Surrogate-model predictions for materials that may not exist (not simulated directly)

Calculations on amorphous Y74B16Fe10 oxide with ML-r2SCAN with HSE06's shift (remark: a learned potential made the glass; this method failed a lab check) yield an estimated Tauc gap of 4.6 eV.
Calculations on amorphous Al75Fe25 oxide with ML-r2SCAN with HSE06's shift (remark: a learned potential made the glass; this method failed a lab check) yield an estimated Tauc gap of 4.2 eV.
With ML-r2SCAN with HSE06's shift, we obtain for amorphous Zn31Ta31Se19Hf19 oxide (remark: a learned potential made the glass; this method failed a lab check) an estimated Tauc gap of 4.6 eV.
Calculations on amorphous Zr74Nb26 oxide with ML-r2SCAN with HSE06's shift (remark: a learned potential made the glass; this method failed a lab check) yield an estimated Tauc gap of 4.4 eV.
With ML-r2SCAN with HSE06's shift, we obtain for amorphous Hf57Ti43 oxide (remark: a learned potential made the glass; this method failed a lab check) an estimated Tauc gap of 4.2 eV.
Calculations on amorphous B0.72Te0.28Ox with ML-r2SCAN with HSE06's shift (remark: a learned potential made the glass; this method failed a lab check) yield an estimated Tauc gap of 4.1 eV.
With ML-r2SCAN with HSE06's shift, we obtain for amorphous In–Si (19 at.% In and 81 at.% Si) (remark: a learned potential made the glass; this method failed a lab check) an estimated Tauc gap of 1.0 eV.
With ML-r2SCAN with HSE06's shift, we obtain for amorphous La0.39Al0.33Si0.16Hf0.12Ox (remark: a learned potential made the glass; this method failed a lab check) an estimated Tauc gap of 5.9 eV.
With ML-r2SCAN with HSE06's shift, we obtain for amorphous Hf-Zr-B-O-N (cation ratio Hf:Zr:B = 54:24:22, N/(N+O) = 0.23) (remark: a learned potential made the glass; this method failed a lab check) an estimated Tauc gap of 3.9 eV.
Calculations on amorphous zirconium titanium oxide (Ti/(Zr+Ti) = 0.24) with ML-r2SCAN with HSE06's shift (remark: a learned potential made the glass; this method failed a lab check) yield an estimated Tauc gap of 4.4 eV.
Calculations on amorphous Si0.39Nb0.24Li0.23Bi0.14Ox with ML-r2SCAN with HSE06's shift (remark: a learned potential made the glass; this method failed a lab check) yield an estimated Tauc gap of 4.4 eV.
Calculations on amorphous NbLaOx (Nb:La = 79:21) with ML-r2SCAN with HSE06's shift (remark: a learned potential made the glass; this method failed a lab check) yield an estimated Tauc gap of 4.3 eV.
With ML-r2SCAN with HSE06's shift, we obtain for amorphous N38Ta32Si30 oxide (remark: a learned potential made the glass; this method failed a lab check) an estimated Tauc gap of 4.4 eV.
Calculations on amorphous Hf0.64Ti0.21W0.09Y0.06Ox with ML-r2SCAN with HSE06's shift (remark: a learned potential made the glass; this method failed a lab check) yield an estimated Tauc gap of 4.2 eV.
With ML-r2SCAN with HSE06's shift, we obtain for amorphous Nb0.64Si0.27Ta0.09Ox (remark: a learned potential made the glass; this method failed a lab check) an estimated Tauc gap of 4.3 eV.
With ML-r2SCAN with HSE06's shift, we obtain for amorphous Ga-Si-O-N (cation ratio Ga:Si = 74:26, N/(N+O) = 0.11) (remark: a learned potential made the glass; this method failed a lab check) an estimated Tauc gap of 3.8 eV.
Calculations on amorphous Zn64Co36 oxide with ML-r2SCAN with HSE06's shift (remark: a learned potential made the glass; this method failed a lab check) yield an estimated Tauc gap of 2.9 eV.
Calculations on amorphous Zr51B28Si21 oxide with ML-r2SCAN with HSE06's shift (remark: a learned potential made the glass; this method failed a lab check) yield an estimated Tauc gap of 5.4 eV.
Calculations on amorphous Te60Zr24Nb16 oxide with ML-r2SCAN with HSE06's shift (remark: a learned potential made the glass; this method failed a lab check) yield an estimated Tauc gap of 3.7 eV.
With ML-r2SCAN with HSE06's shift, we obtain for amorphous TiNbSiOx (Ti:Nb:Si = 77:17:6) (remark: a learned potential made the glass; this method failed a lab check) an estimated Tauc gap of 4.1 eV.
Calculations on amorphous Al0.49Zr0.4La0.07Si0.04Ox with ML-r2SCAN with HSE06's shift (remark: a learned potential made the glass; this method failed a lab check) yield an estimated Tauc gap of 5.5 eV.
Calculations on amorphous Ge29Sn6Te65 with ML-r2SCAN with HSE06's shift (remark: a learned potential made the glass; this method failed a lab check) yield an estimated Tauc gap of 0.4 eV.
With ML-r2SCAN with HSE06's shift, we obtain for amorphous Hf75Al25 oxynitride with 20% N (remark: a learned potential made the glass; this method failed a lab check) an estimated Tauc gap of 4.1 eV.
With ML-r2SCAN with HSE06's shift, we obtain for amorphous Zr76N24 oxide (remark: a learned potential made the glass; this method failed a lab check) an estimated Tauc gap of 4.2 eV.